Machine-learning estimates, not calculations

{"compound": "ZnWO4(010) with a RuSi(100) overlayer", "method": "ML-estimated r2SCAN+rVV10", "ideal work of separation [J/m2]": 1.2}
{"compound": "MgBr2(0001) with a TaAs2(10-1) overlayer", "method": "ML-estimated r2SCAN+rVV10", "remark": "this method failed a lab check: work of separation", "ideal work of separation [J/m2]": 0.2}
{"compound": "Fe(110) deposited on Si-terminated Mo5Si3(110) (W5Si3 type)", "method": "ML-estimated r2SCAN+rVV10", "remark": "this method has passed no lab check, and failed one on pairs that react", "ideal work of separation [J/m2]": 4.5}
{"compound": "Cu2ZnSiS4(110) with a Li3PO4(100) overlayer", "method": "ML-estimated r2SCAN+rVV10", "ideal work of separation [J/m2]": 0.4}
{"compound": "NbIr(100) with a TaAs(101) overlayer", "method": "ML-estimated r2SCAN+rVV10", "ideal work of separation [J/m2]": 3.9}
{"compound": "Fm-3m Ca(111) on Pnma HfSi(210)", "method": "ML-estimated r2SCAN+rVV10", "ideal work of separation [J/m2]": 1.7}
{"compound": "I4/mmm WSi2(110) on Fm-3m HoS(100)", "method": "ML-estimated r2SCAN+rVV10", "ideal work of separation [J/m2]": 1.9}
{"compound": "KO(110) with a RbTmS2(10-11) overlayer", "method": "ML-estimated r2SCAN+rVV10", "ideal work of separation [J/m2]": 0.6}
{"compound": "RuP2(001) with an Ag(111) overlayer", "method": "ML-estimated r2SCAN+rVV10", "remark": "this method failed a lab check: work of separation", "ideal work of separation [J/m2]": 2.1}
{"compound": "Pr2O2Te(101) with a Nb5Se4(110) overlayer", "method": "ML-estimated r2SCAN+rVV10", "remark": "this method failed a lab check: work of separation", "ideal work of separation [J/m2]": 0.8}
{"compound": "SnSb2Te4(0001) with an YbIn(110) overlayer", "method": "ML-estimated r2SCAN+rVV10", "remark": "this method failed a lab check: work of separation", "ideal work of separation [J/m2]": 1}
{"compound": "SnWO4(010) with a TiSb2(110) overlayer", "method": "ML-estimated r2SCAN+rVV10", "remark": "this method failed a lab check: work of separation", "ideal work of separation [J/m2]": 0.6}
{"compound": "ZrNi3(10-11) with a RuB2(110) overlayer", "method": "ML-estimated r2SCAN+rVV10", "ideal work of separation [J/m2]": 4.7}
{"compound": "TiSb2(112) with an In(001) overlayer", "method": "ML-estimated r2SCAN+rVV10", "ideal work of separation [J/m2]": 1.2}
{"compound": "Ta2Si(112) with a Hf(0001) overlayer", "method": "ML-estimated r2SCAN+rVV10", "ideal work of separation [J/m2]": 4.3}
{"compound": "GaAs(100) with a Ta2B(001) overlayer", "method": "ML-estimated r2SCAN+rVV10", "remark": "this method failed a lab check: work of separation", "ideal work of separation [J/m2]": 3.3}
{"compound": "AuBr(001) with a Si(100) overlayer", "method": "ML-estimated r2SCAN+rVV10", "ideal work of separation [J/m2]": 0.5}
{"compound": "cubic C(110) with an AlInN2(010) [wurtzite (10-10)] overlayer", "method": "ML-estimated r2SCAN+rVV10", "ideal work of separation [J/m2]": 2.7}
{"compound": "YB6(110) with a PtSi(011) overlayer", "method": "ML-estimated r2SCAN+rVV10", "ideal work of separation [J/m2]": 2.4}
{"compound": "cubic PbTiO3(110) with a hexagonal GaN(11-20) overlayer", "method": "ML-estimated r2SCAN+rVV10", "ideal work of separation [J/m2]": 1.6}
{"compound": "MgTi2O5(001) with a SrAg5(0001) overlayer", "method": "ML-estimated r2SCAN+rVV10", "remark": "this method failed a lab check: work of separation", "ideal work of separation [J/m2]": 1.1}
{"compound": "C2/m Ta2Te3(20-1) on P63/mmc Zn(0001)", "method": "ML-estimated r2SCAN+rVV10", "ideal work of separation [J/m2]": 0.5}
{"compound": "TiIr3(100) with an Y4C5(100) overlayer", "method": "ML-estimated r2SCAN+rVV10", "ideal work of separation [J/m2]": 2.9}
{"compound": "AlB2-type YSi2(11-20) with a Mo3Ga(110) overlayer", "method": "ML-estimated r2SCAN+rVV10", "ideal work of separation [J/m2]": 3.9}
{"compound": "CuPd(110) deposited on PtSi(210) (MnP type)", "method": "ML-estimated r2SCAN+rVV10", "remark": "this method has passed no lab check, and failed one on pairs that react", "ideal work of separation [J/m2]": 3}
{"compound": "Pm-3m NdCd(111) on Fm-3m Cu(111)", "method": "ML-estimated r2SCAN+rVV10", "ideal work of separation [J/m2]": 2.3}
{"compound": "SrCaSi(001) with a MgCN2(01-12) overlayer", "method": "ML-estimated r2SCAN+rVV10", "ideal work of separation [J/m2]": 0.7}
{"compound": "SrTl(111) with a CoPt(100) overlayer", "method": "ML-estimated r2SCAN+rVV10", "ideal work of separation [J/m2]": 2.7}
{"compound": "Ce(111) deposited on W2C(111) (ζ-Fe2N type)", "method": "ML-estimated r2SCAN+rVV10", "remark": "this method has passed no lab check, and failed one on pairs that react", "ideal work of separation [J/m2]": 3.7}
{"compound": "F-43m ZnS(100) on Fm-3m CdO(100)", "method": "ML-estimated r2SCAN+rVV10", "ideal work of separation [J/m2]": 0.9}
{"compound": "PdAs2(111) with an Y5Ge3(0001) overlayer", "method": "ML-estimated r2SCAN+rVV10", "ideal work of separation [J/m2]": 3.2}
{"compound": "P21/c MoO2(10-1) on Fm-3m Th(111)", "method": "ML-estimated r2SCAN+rVV10", "ideal work of separation [J/m2]": 3.5}